Surrogate-model predictions

We ran estimated r2SCAN+rVV10 on fcc Rh(110) grown on perovskite CaSnO₃(010) (remark: this method failed a lab check: work of separation) and found that its work of separation is 2.2 J/m².

We ran estimated r2SCAN+rVV10 on L21 Co₂FeAl(110) grown on tetragonal Hf₃Ge(110) and found that its work of separation is 4.1 J/m².